According to ML-r²SCAN, EuGeAs2Pt (I4/mmm, #139) has an elastic modulus c11 of 130 GPa.